Predictions of a model fitted to DFT for possibly hypothetical materials (not calculations):

Q: What does ML-r²SCAN+rVV10 with HSE06 band edges give for zinc-blende BeTe (100) grown on tetragonal Zr₃GeO₈ (001)?
A: The Ev(BeTe) - Ev(Zr₃GeO₈) is 4.35 eV.

Task: estimate the ML-r²SCAN+rVV10 result for double-layer Cu₂WS₄ (remark: this method failed a lab check).
Answer: interfacial work of separation 0.274 J m⁻²

Task: estimate the ML-hybrid DFT (HSE06) result for actinium sesquioxide (P3̄m1).
Answer: clamped-ion dielectric permittivity ε(∞) 4.02

Q: What does ML-r²SCAN+rVV10 give for amorphous TiO₂–GeO₂–WO₃–SiO₂ (57 mol% TiO₂, 22 mol% GeO₂, 12 mol% WO₃, 9 mol% SiO₂) (remark: a learned potential made the glass)?
A: The mass density (ρ) is 4.07 g/cm3.

Q: What does ML-hybrid DFT (HSE06) give for Sr₃Al₃V₃Cr₇O₂₄ (Cmc2₁)?
A: The predicted E_gap is 2.81 eV.

Q: What does ML-r²SCAN+rVV10 give for SiO₂ (001) (P4₁2₁2) with a tetragonal MnIr (110) overlayer (remark: this method failed a lab check)?
A: The separation work is 2.28 J m⁻².

Task: estimate the ML-r²SCAN with HSE06 band edges result for a palladium atom occupying an yttrium lattice site (Pd_{Y}) in Ba₂YSbO₆ (Fm3̄m) (under the most favorable growth conditions for the defect) (remark: further charges may be stable).
Answer: formation energy with the Fermi level at midgap 0.50 eV

Q: What does ML-DFT (r2SCAN) give for TiNbSnC (P3̄m1)?
A: The Drude plasma energy ħΩ_p is 4.53 eV.

Q: What does ML-r²SCAN+rVV10 with HSE06 band edges give for the monolayer WS₂/Bi (0001) interface (remark: this method failed a lab check)?
A: The φBn is 0.31 eV.

Q: What does an ML model of a dielectric-dependent hybrid + SOC give for CaHfO₃/LaGaO₃ on CaHfO₃(001) (remark: this method failed a lab check)?
A: The Ev(CaHfO₃) - Ev(LaGaO₃) is -0.39 eV.

Task: estimate the ML-r²SCAN with HSE06 band edges result for a silicon atom occupying an antimony lattice site (Si_{Sb}) in Al₂In₃GaSb₆ (I4̄2d) (remark: further charges may be stable).
Answer: trap level Et − Ev (1−/0) 0.02 eV

Task: estimate the ML-r²SCAN+rVV10 result for cubic ZrN (100) with a monoclinic Ba₂Bi₂O₅ (100) overlayer (remark: this method failed a lab check).
Answer: separation work 1.39 J m⁻²

Q: What does ML-r²SCAN with HSE06 band edges give for a gold-site vacancy (V_{Au}) in SrAu₂O₄ (I4₁/a) (remark: further charges may be stable)?
A: The trap level Et − Ev (0/1+) is 1.05 eV.

Task: estimate the ML model of the study of adsorption in HSE06 (starting from r²SCAN's structures) result for the (123) surface of PtSe (P42/m).
Answer: HSE06 adsorption energy of F 0.55 eV

Q: What does ML-r²SCAN+rVV10 give for AgMg (110) on Pd₂Si (112̄1) (remark: this method failed a lab check)?
A: The ideal work of separation (W_sep) is 2.40 J m⁻².

Task: estimate the ML model of a dielectric-dependent hybrid + SOC result for β-Al₀.₇₅In₀.₅Ga₀.₇₅O₃/β-Al₁.₅In₀.₅O₃ on β-Al₀.₂₅Ga₁.₇₅O₃(2̄01) (remark: this method failed a lab check).
Answer: Ev(β-Al₀.₇₅In₀.₅Ga₀.₇₅O₃) - Ev(β-Al₁.₅In₀.₅O₃) 0.36 eV

Task: estimate the ML-r²SCAN+rVV10 result for amorphous Hf85B15 oxynitride with 19% N (remark: a learned potential made the glass).
Answer: energy of formation -3.17 eV per atom

Task: estimate the ML-DFT (r2SCAN) result for VBa on amorphous SiO2 (remark: a learned potential made the glass; this method failed a lab check).
Answer: effective work function of the metal on the dielectric 2.80 eV

Task: estimate the ML-DFT (r2SCAN) result for HfCuSi (Pnma).
Answer: shear modulus 94 GPa

Q: What does ML-r²SCAN+rVV10 give for a (1 0 2̄)-oriented surface of CsUO₃Br (P2₁/m)?
A: The valence band maximum below the vacuum level is 6.30 eV.

Q: What does ML-r²SCAN+rVV10 give for a (0001)-oriented surface of CrPt₂Cu (R3̄m)?
A: The E_vac − EF is 4.99 eV.

Task: estimate the ML-DFT (r2SCAN) result for a film of AlIr on a-HfO₂ (remark: a learned potential made the glass).
Answer: unrelaxed interfacial separation energy per unit area 2.65 J m⁻²

Task: estimate the ML-DFT (r2SCAN) result for Fe₇₃Cu₇P₂₀ glass (at.%) (remark: a learned potential made the glass; the modulus is about 15% above a fully relaxed glass's).
Answer: Young's modulus of elasticity 143 GPa

Task: estimate the ML-r²SCAN+rVV10 result for CaCdBi₂ (P4/nmm).
Answer: predicted E_gap 0.00 eV